Machine-learning estimates, not calculations

Formula & Space group & System & Theory & Result \\
\hline
θ-Al2O3 & - & C_Al substitutional defect and the Al vacancy on neighbouring sites & surrogate HSE06 & binding energy of the +2 complex 0.35 eV \\
monoclinic HfO2 & P21/c & nearest-neighbour pair of Hf substituting for O and Li substituting for Hf & ML-HSE06 & pair binding energy at total charge +3 5.7 eV \\